Cmce KO(010) on F-43m BeTe(110); ML-r2SCAN+rVV10 with HSE06 band edges; VBO (KO relative to BeTe): 0.86 eV
double perovskite Ca3WO6(010)/tetragonal SnO(001); ML-r2SCAN+rVV10 with HSE06 band edges; VBO (Ca3WO6 relative to SnO): -3.35 eV
tetragonal ZrO2(001)/tetragonal AlInP2(100) [zincblende (110)]; ML-r2SCAN+rVV10 with HSE06 band edges; VBO (ZrO2 relative to AlInP2): -3.51 eV
cubic CdF2(110)/cubic CaS(100); ML-r2SCAN+rVV10 with HSE06 band edges; VBO (CdF2 relative to CaS): -3.78 eV
Pm-3m CsCl(100) on Pnma CsPbBr3(010); ML-r2SCAN+rVV10 with HSE06 band edges; VBO (CsCl relative to CsPbBr3): -2.29 eV
orthorhombic InGaN2(100) [wurtzite (11-20)]/cubic Xe(111); ML-r2SCAN+rVV10 with HSE06 band edges; VBO (InGaN2 relative to Xe): 2.74 eV
rhombohedral YOF(0001)/trigonal SrZn2As2(0001); ML-r2SCAN+rVV10 with HSE06 band edges; VBO (YOF relative to SrZn2As2): -3.82 eV
rhombohedral BaTiO3(11-20)/rhombohedral Cs2O(0001); ML-r2SCAN+rVV10 with HSE06 band edges; VBO (BaTiO3 relative to Cs2O): -3.09 eV
cubic YNiBi(110)/orthorhombic KO(110), fit 2; ML-r2SCAN+rVV10 with HSE06 band edges; VBO (YNiBi relative to KO): 3.10 eV
paraelectric BaAl2O4(0001)/cubic RbI(110); ML-r2SCAN+rVV10 with HSE06 band edges; VBO (BaAl2O4 relative to RbI): -1.09 eV
P42/nmc Zn3P2(001) on Fm-3m SnF3(100), fit 2; ML-r2SCAN+rVV10 with HSE06 band edges; VBO (Zn3P2 relative to SnF3): 3.10 eV
chalcopyrite AgInTe2(001)/tetragonal TeO2(101); ML-r2SCAN+rVV10 with HSE06 band edges; VBO (AgInTe2 relative to TeO2): 2.07 eV
orthorhombic GeS(100)/orthorhombic BaZnOS(010); ML-r2SCAN+rVV10 with HSE06 band edges; VBO (GeS relative to BaZnOS): 1.39 eV
tetragonal GeO2(100)/trigonal Te(10-10), fit 2; ML-r2SCAN+rVV10 with HSE06 band edges; VBO (GeO2 relative to Te): -3.96 eV
P-4m2 HgCdTe2(001) [zincblende (100)] on Pmn21 Cu2HgSiS4(110); ML-r2SCAN+rVV10 with HSE06 band edges; VBO (HgCdTe2 relative to Cu2HgSiS4): 0.38 eV
tetragonal SrHBr(001)/orthorhombic Sr3Sn2O7(100); ML-r2SCAN+rVV10 with HSE06 band edges; VBO (SrHBr relative to Sr3Sn2O7): -1.42 eV